Estimated by a model fitted to DFT

| Formula | Theory | Work of separation [J/m²] |
|---|---|---|
| cubic Cu₃VSe₄(100)/cubic RuS₂(100) | surrogate r2SCAN+rVV10 | 1.15 |
| I4/mcm Pt3Ge(101) on P6/mmm HfB2(0001) | surrogate r2SCAN+rVV10 | 5.71 |
| tetragonal Pa(110)/cubic ThGe(100) | surrogate r2SCAN+rVV10 | 2.36 |
| hexagonal Ru(101̄0)/cubic Co₂FeAl(100) | surrogate r2SCAN+rVV10 | 4.96 |